Approximate values from a learned model for real and hypothetical materials (not calculations):

[ML-r2SCAN, quasi-harmonic to first order] hexagonal RbIn9Ni15 (space group P-6): direction-averaged linear expansion coefficient α_L(300 K) computed with the r2SCAN functional = 15 10⁻⁶/K
[ML-r2SCAN, quasi-harmonic to first order] orthorhombic BaMg15O16 (space group Cmmm): direction-averaged linear expansion coefficient α_L(300 K) computed with the r2SCAN functional = 13 10⁻⁶/K
[ML-r2SCAN] monoclinic BeSiAsP (space group Cc): average linear thermal expansivity at T = 300 K = 5 10⁻⁶/K
[ML-r2SCAN, quasi-harmonic to first order] orthorhombic Bi3Te (space group Pmmm): direction-averaged linear expansion coefficient α_L(300 K) computed with the r2SCAN functional = 19 10⁻⁶/K
[ML-r2SCAN, quasi-harmonic to first order] YSrC2 (space group Amm2): direction-averaged linear expansion coefficient α_L(300 K) computed with the r2SCAN functional = 11 10⁻⁶/K
[ML-r2SCAN+rVV10, quasi-harmonic to first order] monoclinic LiLaAlAgSe4 (space group P21): direction-averaged linear expansion coefficient α_L(300 K) computed with the r2SCAN functional = 14 10⁻⁶/K
[ML-r2SCAN] orthorhombic La7Ru3 (space group Pnma): average linear thermal expansivity at T = 300 K = 10 10⁻⁶/K
[ML-r2SCAN, quasi-harmonic to first order] PuGaAu2 (space group P4/mmm): direction-averaged linear expansion coefficient α_L(300 K) computed with the r2SCAN functional = 17 10⁻⁶/K